Rough figures, taken from calculations and perturbed at random

Q: What does approximate HSE06 give for a La atom occupying a Hf lattice site neighboring a C atom occupying an O lattice site in hafnium zirconate (space group Pc) (compositionally ordered alloy)?
A: The transition level above valence band (-1/-3) is 4.05 eV.

Q: What does approximate HSE06 give for an interstitial H atom neighboring a missing Zr atom in monoclinic zirconium(IV) oxide (remark: the host may rearrange around v_Zr–H_i(+1); the host may rearrange around v_Zr–H_i(0))?
A: The transition level above valence band (+1/0) is 1.71 eV.

Task: estimate the approximate HSE06 result for C on O's site next to Ti on Hf's site in monoclinic HfO2 (space group P21/c) (remark: C_O–Ti_Hf(+6) may not be converged).
Answer: transition level above valence band (+6/+4) 1.92 eV

Task: estimate the approximate HSE06 result for Al on Si's site next to Mg on Si's site in 4H-SiC (space group P63mc) (remark: at or just beyond a band edge in HSE06).
Answer: transition level above valence band (+1/0) 0.2 eV

Task: estimate the approximate HSE06 result for a Si atom occupying an Al lattice site neighboring a Hf atom occupying an Al lattice site in θ-aluminum(III) oxide (space group C2/m).
Answer: transition level above valence band (0/-1) 6.28 eV

Q: What does approximate HSE06 give for a missing As atom neighboring a C atom occupying an As lattice site in zinc-blende gallium monoarsenide (space group F-43m)?
A: The transition level above valence band (+2/0) is 0.11 eV.

Q: What does approximate HSE06 give for an interstitial K atom neighboring a Ga atom occupying a Si lattice site in quartz (silicon(IV) oxide) (space group P3_221)?
A: The transition level above valence band (+1/0) is 0.46 eV.

Q: What does approximate HSE06 give for P on Si's site next to S on Si's site in diamond cubic Si (space group Fd-3m)?
A: The transition level above valence band (+1/0) is 1.21 eV.

Q: What does approximate HSE06 give for a Hf atom occupying an Al lattice site neighboring a Hf atom occupying an Al lattice site in wurtzite aluminium nitride?
A: The transition level above valence band (+2/+1) is 3.63 eV.

Task: estimate the approximate HSE06 result for Al on Si's site next to Al on Si's site in Si2N2O (space group Cmc21).
Answer: transition level above valence band (-1/-2) 2.11 eV

Task: estimate the approximate HSE06 result for a missing La atom neighboring a Sr atom occupying a La lattice site in rhombohedral lanthanum aluminium oxide (space group R-3c) (remark: Sr_La–v_La(-2) has rearranged away from the named sites; the host may rearrange around Sr_La–v_La(-2)).
Answer: transition level above valence band (-2/-3) 1.8 eV

Q: What does approximate HSE06 give for O vacancy in alpha-quartz GeO2 (space group P3121)?
A: The transition level above valence band (+2/0) is 2.77 eV.

Task: estimate the approximate HSE06 result for an interstitial H atom neighboring a Si atom occupying a B lattice site in hexagonal boron nitride.
Answer: transition level above valence band (+2/0) 1.39 eV

Task: estimate the approximate HSE06 result for an interstitial H atom neighboring a La atom occupying a Ca lattice site in calcium difluoride (space group Fm-3m) (remark: La_Ca–H_i(+2) is lower with its parts further apart).
Answer: transition level above valence band (+2/0) 5.18 eV